Estimates, from a fitted model

Columns: ML-estimated thermionic work function [electron-volts]; ML-estimated thermal conductivity κ [W/(m K)]
V2SnSe4: 4.7 1.53
Ca0.35Sr0.65SnO3: 4.6 2.62
CrAs0.52P0.48 [Pnma]: 4.7 5.2
La0.11Ca0.89B6: 2.8 20.7
Rb2MgSn3O8: 4.0 2.79
MgSn: 4.1 61
ZrSiC2: 4.1 22.3
NiGeO3 [R-3c]: 5.4 10.3